Surrogate-model predictions

ML-estimated r2SCAN gives mobile interstitial Ru in charge state +2 in Si2N2O (orthorhombic) a rate-limiting migration barrier of 0.92 eV.
ML-predicted r2SCAN gives interstitially diffusing S in charge state -2 in ZrSiO4 (I41/amd) (zircon-type) a migration energy of 0.36 eV.
ML-estimated HSE06 gives a Pt_Si substitution paired with interstitial copper in silicon a binding energy at E_F = mid-gap of 0.58 eV.
ML-HSE06 predicts that Se on Si's site next to interstitial F in zinc-blende SiGe (F-43m) (an ordered alloy) has a complex binding energy, Se_Si(+2) + F_i(-1) → Se_Si–F_i(+1) of 0.89 eV.
estimated HSE06 gives the Y_Ga-V_N pair in wurtzite GaN (P63mc) (remark: shallow levels aren't counted) a transition level below conduction band (0/-1) of 0.1 eV.
ML-estimated HSE06 gives the first-neighbour pair formed by one Cr atom in an interstitial position and the O monovacancy in β-Ga2O3 an energy lowering upon pairing, v_O(0) + Cr_i(+1) → v_O–Cr_i(+1) of 0.59 eV.
surrogate HSE06 gives the Y_Hf-Zr_i complex in Hf0.5Zr0.5O2 in hafnia's polar orthorhombic form, with Hf and Zr in alternate (001) planes a binding energy (positive if they attract) (Y_Hf(-1) + Zr_i(-2) → Y_Hf–Zr_i(-3)) of 0.03 eV.
estimated HSE06 gives Pd on Ge's site next to S on Ge's site in α-Ge a complex binding energy for total charge 0 of 1.53 eV.
ML-estimated HSE06 predicts that the Cl_S-F_S complex in cubic ZnS (remark: shallow levels aren't counted) has a +2/0 thermodynamic level (from VBM) of 2.24 eV.
surrogate HSE06 predicts that a complex of P in place of one S atom and a Cr interstitial in molybdenite (MoS2) (P63/mmc) has a neutral binding energy of 1.83 eV.
ML-predicted HSE06 gives Fe on the Al site next to a vacancy on the O site in sapphire (Al2O3) (remark: shallow levels aren't counted) a -1/-2 level relative to the VBM of 7.07 eV.
ML-HSE06 predicts that a calcium atom occupying a zirconium site next to a Na_Zr substitution in monoclinic ZrO2 has a binding energy (positive if they attract) (between neutral defects) of 1.56 eV.
estimated HSE06 predicts that a F atom at an interstitial site beside substitutional Cd on the Si sublattice in α-quartz SiO2 (remark: shallow levels aren't counted) has a transition level above valence band (-2/-3) of 4.21 eV.
surrogate HSE06 predicts that Ag on the In sublattice next to a vacancy left by a missing Ga atom in crystalline InGaZnO4, with Ga and Zn ordered in rows (remark: shallow levels aren't counted) has a -2/-4 level below the conduction band minimum of 0.68 eV.
estimated r2SCAN gives Cd(Ti) diffusing via V(Ti) in TiN (rock-salt) a hopping barrier for long-range diffusion of 3.57 eV.
ML-estimated HSE06 gives a complex of a H_C substitution and a Cr_i interstitial in 4H-SiC a binding energy of the complex formed via H_C(0) + Cr_i(+2) → H_C–Cr_i(+2) of 2.46 eV.
ML-HSE06 gives a nearest-neighbor pair of indium in place of one zinc atom and boron at a zinc site in wurtzite ZnO a binding energy of the neutral pair of -0.36 eV.
ML-predicted HSE06 predicts that a complex of Ca at a Hf site and substitutional Ca on the Hf sublattice in monoclinic HfO2 (remark: shallow levels aren't counted) has a transition level above valence band (-1/-2) of 1.1 eV.
estimated HSE06 gives a nearest-neighbor pair of a silicon atom occupying a tin site and antimony replacing a tin atom in rutile SnO2 (remark: shallow levels aren't counted) a E(+2/+1) − E_VBM of 0.16 eV.
ML-estimated HSE06 predicts that W on the B sublattice next to the Cu interstitial in bulk hexagonal BN (remark: shallow levels aren't counted) has a +2/+1 level, VBM-referenced of 2.33 eV.
ML-HSE06 predicts that Sn occupying one Al site as a nearest neighbour of one C atom in place of a host N atom in wurtzite AlN (remark: shallow levels aren't counted) has a thermodynamic charge transition level (0/-2) from the valence band of 5.26 eV.
ML-predicted HSE06 predicts that Ga on Y's site next to a vacancy of O in cubic Y2O3 (Ia-3) has a binding energy (positive if they attract) (Ga_Y(0) + v_O(0) → Ga_Y–v_O(0)) of 1.09 eV.
surrogate HSE06 predicts that an interstitial Li atom as a nearest neighbour of a single Bi atom replacing C in diamond (C) (remark: shallow levels aren't counted) has a transition level for 0/-1 relative to the VBM of 4.94 eV.
ML-estimated HSE06 predicts that a nearest-neighbor pair of a Mn_i interstitial and a Be_i interstitial in bulk 2H-WSe2 (remark: shallow levels aren't counted) has a E(+1/0) − E_VBM of 1.33 eV.
ML-estimated HSE06 gives Mg at an In site paired with Re on the In site in bixbyite In2O3 a binding energy (attraction positive) for Mg_In(-1) + Re_In(+2) → Mg_In–Re_In(+1) of 0.86 eV.
ML-estimated r2SCAN predicts that Sb_i [+5] in rhombohedral YOF has a migration barrier of 3.04 eV.
ML-HSE06 predicts that a complex of a boron atom occupying a gallium site and sulfur substituting for arsenic in zinc-blende GaAs (F-43m) has a binding energy with the Fermi level at the conduction band's bottom of -0.27 eV.
ML-r2SCAN gives Ti(Ga) diffusing via V(Ga) [-2] in zinc-blende GaSb an activation energy for migration of 1.79 eV.
ML-estimated HSE06 gives beryllium in place of one indium atom paired with carbon on the phosphorus site in zinc-blende InP a binding energy associated with Be_In(-1) + C_P(-1) → Be_In–C_P(-2) of -0.63 eV.
ML-predicted r2SCAN gives interstitial I, q = +1 in Y3Al5O12 (Ia-3d) (garnet) a migration barrier of 1.12 eV.
estimated HSE06 predicts that one Sc atom in place of a host Sn atom and F on the O sublattice on neighbouring sites in litharge-type SnO (remark: shallow levels aren't counted) has a position of the +2/0 level above the VBM of 0.04 eV.
estimated HSE06 predicts that a H_i interstitial beside zirconium at a cadmium site in zinc-blende CdTe has an energy released by the reaction Zr_Cd(+2) + H_i(-1) → Zr_Cd–H_i(+1) of 1.14 eV.